{"formula": "Cu3Ti", "sg": "#225", "xc": "ML-r²SCAN", "electron-phonon resistivity at 300 K [micro-ohm cm]": 24}
{"formula": "Mg5MnAu6", "sg": "C2/m", "xc": "ML-r²SCAN", "electron-phonon resistivity at 300 K [micro-ohm cm]": 10}